ML-DFT-r2SCAN predicts that YAlGe2O7 (space group C2) has a magnitude of d_h of 1.39 pC/N.
ML-r²SCAN+SOC predicts that Cs3In2I5 (space group No. 62) has a linear spin-splitting coefficient of the conduction band of 0.0000 eV Å.
ML-DFT-r2SCAN gives LaMgPdGa2 (space group No. 119) an imaginary dielectric function ε_2 (interband only) at 3 eV of 8.9.
ML-r²SCAN+rVV10 shifted to the HSE06 gap gives Rb4Tl8Zn9F30 (space group No. 173) an estimated energy difference ΔE (absorption onset minus band gap) of 0.120 eV.
ML-r²SCAN+rVV10 shifted to the HSE06 gap gives C12H8F3P3O (space group No. 2) a long-wavelength birefringence of 0.249.
ML-DFT-r2SCAN gives Y2Fe2O3S2 (space group No. 139) (T/K = 300) a lattice thermal conductivity along the c axis of 1.40 W/m·K.
ML-r²SCAN+rVV10 and r²SCAN predicts that LaNbAg4Se6 (space group No. 2) has an average ħω_LO of 17.1 meV.
ML-DFT-r2SCAN predicts that Mn2CuNi4Mo2 (space group P6/mmm) has a ρ of 9.02 g cm⁻³.
ML-r²SCAN+SOC predicts that Mg6Be2ZnSe9 (space group No. 44) has a linear spin-splitting coefficient of the conduction band of 0.0644 eV Å.
ML-DFT-r2SCAN predicts that Ca6In5Ga (space group Cmmm) has an absorption cross section per unit volume of a small sphere in water from 700 to 1350 nm of 5.23 μm²/μm³.
ML-r²SCAN shifted to the HSE06 gap predicts that PrBiHf2O7 (space group No. 4) has a refractive index n (λ = 589 nm) of 2.20.
ML-r²SCAN+rVV10 predicts that PtCaTe6 (space group R-3) has a resistivity × MFP along the best axis of 21.7 ×10⁻¹⁶ Ω m².